Estimates from a network trained on simulations (not calculations)

[ML-DFT (r2SCAN)] trigonal SnPt6La2 (P-3m1, #164): ρλ along the worst axis = 26 ×10⁻¹⁶ Ω m²
[ML-r2SCAN+U] orthorhombic CuGe3O4 (Cmmm, #65): energetic preference for ferromagnetism over the lowest-lying alternative ordering = -8 meV per magnetic atom